a-Ta–Sb–Se (45 at.% Ta, 13 at.% Sb and 42 at.% Se); ML-r²SCAN+rVV10 (remark: a learned potential made the glass); mass density ρ$_m$: 9.67 g/cm^3